Learned estimates of DFT results (not first-principles results).

At the ML-HSE06+SOC level, a Ga0.25In0.75As/InP0.125As0.875 heterostructure (substrate: AlAs0.375Sb0.625(001)) (remark: this method failed a lab check) shows a hole barrier from In0.75Ga0.25As into InAs0.875P0.125 of 0.00 eV.
At the ML-r2SCAN level, MgPtGa4 (I4/mcm) shows a shear modulus G of 30.6 GPa.
According to ML-HSE06, BFN2Ni2(0 0 1) surface (No. 62) (from the bulk band edges) has an ionization potential of 6.68 eV.
At the ML-r2SCAN level, YPt2SnSi (P4/nmm) shows an enthalpy of formation of -1.03 eV atom⁻¹.